# Learned estimates of DFT results

When Dy2SnO5 (Pbam) is calculated with ML-r2SCAN, the α_e is 1.72.
When CaFe₄O₇ (C2/c) is calculated with ML-r2SCAN, the α_e is 5.8.
When Ca₇NbGe₂N₉ (P2₁/m) is calculated with ML-r2SCAN, the α_e is 1.68.
When ordered Ga₀.₁₂₅Al₀.₈₇₅N (Cm) is calculated with ML-r2SCAN, the α_e is 0.69.
When warwickite-type MgGaBO₄ is calculated with ML-r2SCAN, the α_e is 1.72.
We ran ML-r2SCAN+rVV10 and r2SCAN on Cs₂Tb₆N₂S₇ (C2/m) and found that its α_e is 2.18.
When Sc₂SrSe₄ (Fd3̄m) is calculated with ML-r2SCAN+rVV10 and r2SCAN, the α_e is 1.68.
When bismuth thiophosphate (Ibca) is calculated with ML-r2SCAN+rVV10 and r2SCAN, the α_e is 1.78.
We ran ML-r2SCAN on BeCdSn2P4 (I-4) and found that its α_e is 0.136.
We ran ML-r2SCAN+rVV10 and r2SCAN on Ga₂WSe₂S₄ (P1̄) and found that its α_e is 0.59.
We ran ML-r2SCAN+rVV10 and r2SCAN on LiBaMgSiN₃ (C2/m) and found that its α_e is 2.44.
When HoGa₃(BO₃)₄ (R32) is calculated with ML-r2SCAN, the α_e is 2.76.
When BiScS₃ (Fddd) is calculated with ML-r2SCAN+rVV10 and r2SCAN, the α_e is 1.30.
When YSbCl8 (P21/m) is calculated with ML-r2SCAN, the α_e is 3.73.
We ran ML-r2SCAN on AgSr₄Si₄N₈F (P4nc) and found that its α_e is 1.91.
We ran ML-r2SCAN on In3GaSb4W4O24 (Pc) and found that its α_e is 4.4.
We ran ML-r2SCAN+rVV10 and r2SCAN on Li₂MnTe₂ (P3̄m1) and found that its α_e is 1.71.
When GeB₄O₇ (Pmn2₁) is calculated with ML-r2SCAN, the α_e is 2.43.
When CaSi2O5 (P-1) is calculated with ML-r2SCAN, the α_e is 2.09.
When BaLuHO2 (P1) is calculated with ML-r2SCAN, the α_e is 3.62.
We ran ML-r2SCAN on pyrochlore Tb₂Hf₂O₇ and found that its α_e is 2.46.
We ran ML-r2SCAN on Ca₂₁Mg₇Zr₃Ge₇N₃₂ (P2₁) and found that its α_e is 1.42.
We ran ML-r2SCAN+rVV10 and r2SCAN on K₂Cu₂NpTe₄ (C2/m) and found that its α_e is 2.01.
We ran ML-r2SCAN on GaMoO4F (C2/m) and found that its α_e is 5.5.